Learned estimates of DFT results for materials that may not exist.

ML-r2SCAN+rVV10 run on tetragonal YSi2(001) on an orthorhombic TiGe2(111) substrate (remark: this method failed a lab check) finished: work of separation = 1.7 J/m²
ML-r2SCAN run on monoclinic MgHgSe2O8 [C2/m] finished: mean lattice thermal conductivity with one isotope of each element at 300 K by the Boltzmann equation in r2SCAN = 1.7 W/(m K)
ML-r2SCAN+U run on triclinic Sn4Fe2SrBaO12 [P-1] (remark: without LO-TO splitting) finished: highest zone-center phonon frequency = 692 cm-1
ML-r2SCAN+rVV10 run on Sr2O(O3) [P42], (101) surface finished: surface energy = 0.7 J/m2
ML-r2SCAN+rVV10 run on tetragonal ThBa2S4(001) surface [I4/mmm] finished: ionization energy = 4.8 eV
ML-r2SCAN run on Ba7MgGa3AgSb8 [I-4m2], (310) surface finished: surface energy = 0.5 J/m2
ML-r2SCAN run on Zr2GeAs [Cmcm] finished: shear modulus = 66 GPa
ML-r2SCAN+rVV10 run on cubic RhLi2As [F-43m] finished: formation energy = -0.6 eV/atom
an ML model of a dielectric-dependent hybrid with spin–orbit coupling run on β-Al0.5Ga1.5O3/β-Al1.5In0.5O3 on β-AlGaO3(010) (remark: this method failed a lab check) finished: electron barrier from the first layer into the second = 0.2 eV
ML-r2SCAN+rVV10 run on a-Y88O12 (2.358 g/cc) (remark: a learned potential made the glass) finished: formation energy = -0.6 eV/atom
ML-r2SCAN+rVV10 with HSE06 band edges run on hexagonal TaB2(10-12) contact to rhombohedral KPrS2(10-14) (remark: this method failed a lab check; 4f levels left out) finished: electron barrier = 0.5 eV
ML-r2SCAN and r2SCAN+rVV10 run on monoclinic AgScCaS3 [P21/m] finished: static dielectric constant = 19